Task: estimate the ML-r2SCAN meta-GGA result for ScMgRh$_{4}$Si$_{2}$ (space group Pmn2$_{1}$).
Answer: C66 79.4 GPa

Q: What does ML-r2SCAN meta-GGA give for Sr$_{2}$Ni$_{3}$GaSi$_{4}$ (space group P$\bar{4}$m2)?
A: The C66 is 45.9 GPa.

Task: estimate the ML-r2SCAN meta-GGA result for SrCaCuGe2Ga (space group Fmmm).
Answer: C66 36.6 GPa

Task: estimate the ML-r2SCAN meta-GGA result for La3Mg4 (space group I4/mmm).
Answer: C66 22.3 GPa

Q: What does ML-r2SCAN meta-GGA give for Zr$_{2}$Au$_{3}$Sn$_{2}$ (space group C2/m)?
A: The C66 is 46.1 GPa.

Q: What does ML-r2SCAN+U give for Ba$_{2}$V$_{3}$O$_{8}$(OH) (space group P2$_{1}$/m)?
A: The C66 is 37.8 GPa.

Q: What does ML-r2SCAN meta-GGA give for CaDy$_{2}$Sn (space group P4/mmm)?
A: The C66 is 35.7 GPa.

Task: estimate the ML-r2SCAN meta-GGA result for HfMoMnFe (space group P4mm).
Answer: C66 58.5 GPa

Task: estimate the ML-r2SCAN meta-GGA result for CaCu$_{11}$Ni (space group P2$_{1}$/m).
Answer: C66 47.0 GPa

Q: What does ML-r2SCAN meta-GGA give for HfZrV6CS9 (space group C2/m)?
A: The C66 is 63.8 GPa.

Task: estimate the ML-r2SCAN meta-GGA result for Sr4Li6La2TeN6 (space group Pc).
Answer: C66 40.0 GPa

Q: What does ML-r2SCAN meta-GGA give for Sr$_{9}$Ca$_{28}$Y$_{3}$Au$_{16}$ (space group Pmmm)?
A: The C66 is 16.1 GPa.

Task: estimate the ML-r2SCAN meta-GGA result for Ta9GaAl2 (space group P4/mmm).
Answer: C66 89.1 GPa

Task: estimate the ML-r2SCAN meta-GGA result for RhSb$_{3}$ (space group C2/m).
Answer: C66 58.6 GPa

Q: What does ML-r2SCAN meta-GGA give for YNiP$_{2}$ (space group Cmcm)?
A: The C66 is 51.4 GPa.

Task: estimate the ML-r2SCAN meta-GGA result for Hg$_{4}$InGa$_{7}$O$_{16}$ (space group Pmc2$_{1}$).
Answer: C66 52.7 GPa